Properties predicted by machine learning for real and hypothetical materials (not simulated directly).

ML-r2SCAN run on Mg₂ZrSn(SO₄)₆(12-32) slab in #146, from the bulk band edges finished: E_vac − E_VBM = 9.13 eV
ML-HSE06 run on FeZnSn₂As₄ in #82, vacancy on the As sublattice (remark: further charges may be stable) finished: charge-state transition level (0/-) referenced to the VBM = 0.43 eV
ML-r2SCAN run on C₄H₂O₄N₂ in #14, H–O antisite pair, charge: 0 finished: formation energy of a close antisite pair = 1.66 eV
ML-r2SCAN run on Lu₂Ge₃O₉(10-10) slab in #193 finished: E_vac − E_VBM = 7.15 eV
ML-r2SCAN+rVV10 run on GeNb₄Te₈ in #44 finished: modulus of rigidity (G) = 31.9 GPa
ML-r2SCAN+rVV10 run on Cs₇Sc₈SbO₁₈ in #1 finished: predicted band-gap energy = 3.60 eV
ML-r2SCAN+U run on LiAlV4O8 in P63/m finished: predicted band-gap energy = 1.18 eV
ML-r2SCAN run on a-SiO₂/(Ge,V)O_x/a-HfO₂ (Ge:V = 75:25 in the interlayer) (remark: a learned potential made the glass; this method failed a lab check; the HfO2 is largely crystalline) finished: shift in threshold voltage = -0.131 V
ML-DD-r2SCANH with spin-orbit coupling run on Y2Mg2GeSeO9 in R3m finished: predicted band-gap energy = 5.44 eV
ML-r2SCAN+rVV10 run on O₁₂H₁₂P₂Te₂ in #2 finished: m_h = 3.3 m0
ML-RPBE run on Co₂Al₂Si₃(101) slab in #122 finished: ΔE_N (RPBE) = -0.32 eV
ML-r2SCAN+rVV10 run on Ga₅Al₃As₈ in #81 finished: mean linear CTE at room temperature = 5.4 ×10⁻⁶ K⁻¹
ML-r2SCAN with HSE06 band edges run on AgZn on β-Ga₂O₃(100) (remark: this method failed a lab check) finished: electron Schottky barrier = 0.36 eV
ML-r2SCAN+U run on Ti₃Mn₆PtRh₃O₂₄ in #216 finished: predicted band-gap energy = 0.39 eV
ML-r2SCAN+rVV10 run on Al2Mn3O8 in I-42m finished: modulus of rigidity (G) = 78 GPa
ML-r2SCAN+rVV10 run on CuAu(101)–SiC(11−20) (4H type) interface (remark: this method failed a lab check) finished: separation work = 2.36 J m-2
ML-r2SCAN+rVV10 run on amorphous In₅Ge₁₃Sb₇S₇₅ (at.%) (remark: a learned potential made the glass) finished: density = 2.90 g cm⁻³
ML-r2SCAN run on a-SiO₂/VO_x/a-HfO₂ (remark: a learned potential made the glass; this method failed a lab check; the HfO2 is largely crystalline) finished: shift in threshold voltage = -0.233 V
ML-r2SCAN+U run on Co₂InAlO₆ in #44 finished: electron band mass = 1.35 m0
ML-r2SCAN run on TmPd₆Bi in #225 finished: modulus of rigidity (G) = 53 GPa
ML-r2SCAN run on K₃Y₂ScS₆ in #5 finished: r2SCAN electronic dielectric constant = 4.64
ML-r2SCAN on a learned potential's paths run on Pb₂Ta₂O₇ in #65, Pb vacancy migration, ion charge: 1, path: the easiest finished: E_mig = 2.36 eV
ML-r2SCAN+rVV10 with HSE06 band edges run on ε-ZnO₂H₂(001) grown on cubic SrTiO₃(110), fit 2 finished: valence band step from SrTiO₃ to ZnO₂H₂ = -0.83 eV
ML-r2SCAN run on Li₃CuGa₄S₈(112) slab in #81 finished: E_vac − E_VBM = 5.44 eV